To the reader: each result here is what a machine-learned model estimates the named functional would give, not a calculation or measurement. Some random noise has been added.

For the interface between Nb(110) and SrO-terminated SrTiO3(001) containing H at an areal density of 11.2 nm^-2 (remark: this method failed a lab check: a work of adhesion's change between two substrates), ML-r2SCAN+rVV10 gives the relaxed work of separation (cost per unit area of detaching the film, with the impurity on the more favourable face) as 0.7 J m-2.
Our ML-r2SCAN+rVV10 estimate of the relaxed separation work (lower of the values for leaving the impurity on the film or on the substrate) for Ir(111) bonded to Ta2O5(110) with a sheet density of 1.1e15 O atoms per cm² in between (remark: this method failed a lab check: a work of adhesion's change between two substrates) is 0.6 J m-2.
The neutral-pair binding energy (positive when the pair is more stable than its separate neutral parts) that ML-DFT-HSE06 assigns to a complex of substitutional Cl on the Se site and substitutional H on the Se site at nearest-neighbour separation in ML MoSe2 is 1.14 eV.
The bulk-to-interface segregation energy that ML-DFT-r2SCAN assigns to an interstitial Hf atom at the junction of Sc2Pt and Si(100) (remark: an idealized interface) is -2.7 eV.
The predicted interfacial segregation energy (energy at the preferred interface site, taking the semiconductor interior as zero) for a substitutional B atom at the PdSn4/Si(110) interface (remark: an idealized interface), using ML-DFT-r2SCAN, is -0.6 eV.
The ML-DFT-r2SCAN data give the minimum segregation energy (interface minus semiconductor interior, at the most favourable site) for the Co_i defect at the interface that SiGe(110) forms with NbGe2 (remark: an idealized interface) as about -2.2 eV.
ML-DFT-r2SCAN puts the solute segregation energy (energy with the dopant at its preferred interface site less that with it in the semiconductor) for the In_Si substitutional defect at the plane of contact between Lu and SiGe(100) (remark: an idealized interface) at -0.2 eV.
Within ML-DFT-r2SCAN, the impurity-modified work of separation for an interface holding O at a coverage of 0.31 ML between Rh(001) and polar orthorhombic hafnia-structured ZrO2(100) (remark: not checked against measurements) comes to 1.5 J m-2.
In this work, the pair binding energy (neutral defects, energy released on pairing) for the zinc–cobalt complex (Zn<sub>Ge</sub>–Co<sub>Ge</sub>) in diamond-cubic germanium at the ML-DFT-HSE06 level is 0.2 eV.
For a system consisting of a pair made of a vacancy on the Se sublattice and N at an interstitial site in cubic zinc selenide, the ML-DFT-HSE06 Eb (neutral defects, positive = bound) is about 5.08 eV.
Turning to the AgMg(110)/N-terminated Ta2N(11-21) stack with Cl at a dose of 1.1e15 cm^-2 between the layers (remark: not checked against measurements), the ML-DFT-r2SCAN work of separation (relaxed separated slabs minus the joined interface, per unit area, with the impurity on its preferred side) amounts to 0.13 J m-2.
Going by ML-DFT-r2SCAN, the relaxed separation energy per unit area for the TiN(001)/Mo5Si3(101) interface after the addition of C at 0.18 monolayer coverage (remark: not checked against measurements) should be 1.7 J m-2.
ML-DFT-HSE06 puts the binding energy (neutral defects, positive = bound) for a defect pair of an interstitial vanadium atom and a Pd-on-Si substitution in zincblende Si₀.₅Ge₀.₅ (F-43m, #216, an ordered alloy) at 2.27 eV.
The entry for the Ru-Mg pair ($\mathrm{Ru_{i}}$–$\mathrm{Mg_{Si}}$) in diamond cubic Si (Fd$\bar{3}$m) records the ML-DFT-HSE06 pair binding energy (neutral pair from neutral constituents, positive means attraction) as 2.0 eV.
The ML-DFT-HSE06 binding energy of the complex (neutral pair from neutral constituents, positive = bound) for a vacancy–zinc defect pair (Va_La–Zn_Al) in rhombohedral LaAlO3 (R-3c) is -0.79 eV.
For the Sc_i defect at the buried interface of VRh3 (relaxed from COD 1523066)-covered SiGe(100) (remark: an idealized interface), the interfacial segregation energy (energy at the preferred interface site, taking the semiconductor interior as zero) expected from ML-DFT-r2SCAN is -3.9 eV.
The relaxed film-substrate work of separation that ML-r2SCAN+rVV10 assigns to Na(110) bonded to corundum-structured Al2O3(0001) with C at a coverage of 1.38 ML in between (remark: this method failed a lab check: a work of adhesion's change between two substrates) is 1.0 J m-2.
The predicted best-site segregation energy for interstitial Zn at the plane of contact between CoSi2 (fluorite type) and Si(110) (remark: an idealized interface), using ML-DFT-r2SCAN, is about -1.8 eV.
